Machine-learning estimates, not calculations

formula & symmetry & system & functional & result \\
\hline
ZrO2 & P21/c & migration of interstitial Pd, monoclinic, charge +4 & ML-predicted r2SCAN & long-range migration barrier 3.15 eV \\
CdTe & - & W interstitial, q = +3, zinc-blende & ML-HSE06 & migration barrier 1.33 eV \\
SiC & F-43m & Bi on the C site paired with a C vacancy in charge state +2, 3C & ML-HSE06 & migration enthalpy 7.14 eV \\
Y3Al5O12 & Ia-3d & C hopping via vacancies, garnet, on O's site, paired with a vacancy of O, charge 0 & ML-estimated r2SCAN & migration enthalpy 1.84 eV \\
ZnTe & F-43m & In migration by the interstitial mechanism, zinc-blende, charge +3 & ML-predicted r2SCAN & migration enthalpy 1.11 eV \\
InP & F-43m & C in interstitial configuration with charge -2, zinc-blende & estimated r2SCAN & rate-limiting migration barrier 1.28 eV \\
Al2O3 & R-3c & P hopping via vacancies, corundum, on O's site, paired with a vacancy of O, charge 0 & ML-predicted r2SCAN & long-range migration barrier 3.86 eV \\
MoS2 & P63/mmc & Cl migration by the interstitial mechanism, bulk 2H, charge +1 & ML-estimated r2SCAN & rate-limiting migration barrier 0.75 eV \\
rhombohedral YOF & - & As_int(-1) & estimated r2SCAN & migration barrier 1.16 eV \\
Si & Fd-3m & migration of interstitial cobalt, diamond-cubic, charge +3 & surrogate r2SCAN & migration barrier 0.97 eV \\
bixbyite In2O3 & - & Cu on the In site paired with a In vacancy with charge -5 & estimated r2SCAN & migration barrier 1.9 eV \\
CaF2 & - & Pt interstitial with charge 0, fluorite-type & ML-r2SCAN & migration barrier 1.09 eV \\